Al2SeO6 in P-31m by ML-r²SCAN → mean lattice thermal conductivity with one isotope of each element at 300 K by the Boltzmann equation in r2SCAN 38 W/(m K)
Pr9Mg2V8Ru3O41 in C2 by ML-r²SCAN → mean lattice thermal conductivity with one isotope of each element at 300 K by the Boltzmann equation in r2SCAN 2.59 W/(m K)
SrFe2SiO3N2 in P212121 by ML-r²SCAN → mean lattice thermal conductivity with one isotope of each element at 300 K by the Boltzmann equation in r2SCAN 1.98 W/(m K)
MgTa2Rh3Sb3 in Cc, evaluated at temperature T = 300 K by ML-r²SCAN → isotopically pure lattice thermal conductivity 9.6 W/(m K)
Eu4SeBr6 in P63mc, evaluated at temperature T = 300 K by ML-r²SCAN+rVV10 → isotopically pure lattice thermal conductivity 0.58 W/(m K)
La2BeNb2Zn3N8 in P-1 by ML-r²SCAN → mean lattice thermal conductivity with one isotope of each element at 300 K by the Boltzmann equation in r2SCAN 3.5 W/(m K)
HgGaAsTe in R3m, evaluated at temperature T = 300 K by ML-r²SCAN+rVV10 → isotopically pure lattice thermal conductivity 1.82 W/(m K)
CuScSeO in I212121 by ML-r²SCAN → mean lattice thermal conductivity with one isotope of each element at 300 K by the Boltzmann equation in r2SCAN 1.59 W/(m K)
MnSb4Se7 in Cm, temperature: 300 by ML-r²SCAN → mean lattice thermal conductivity with one isotope of each element at 300 K by the Boltzmann equation in r2SCAN 0.91 W/(m K)
Pt2Ga2O7 in P2/m, temperature: 300 by ML-r²SCAN → mean lattice thermal conductivity with one isotope of each element at 300 K by the Boltzmann equation in r2SCAN 13.9 W/(m K)
ErSc(GdO3)2 in R-3 by ML-r²SCAN → mean lattice thermal conductivity with one isotope of each element at 300 K by the Boltzmann equation in r2SCAN 2.97 W/(m K)
Mg6Sn5P12 in I-43m, evaluated at temperature T = 300 K by ML-r²SCAN+rVV10 → isotopically pure lattice thermal conductivity 6.9 W/(m K)
Ag2MgSc2S5 in Cm by ML-r²SCAN → mean lattice thermal conductivity with one isotope of each element at 300 K by the Boltzmann equation in r2SCAN 1.11 W/(m K)
AgBi15Te21S2 in R-3, evaluated at temperature T = 300 K by ML-r²SCAN+rVV10 → isotopically pure lattice thermal conductivity 0.62 W/(m K)
ScTiTaO6 in Cc, evaluated at temperature T = 300 K by ML-r²SCAN → isotopically pure lattice thermal conductivity 4.1 W/(m K)
Ca5FeSi6O18 in P-1, at 300 K by ML-r²SCAN+U → isotopically pure lattice thermal conductivity 3.3 W/(m K)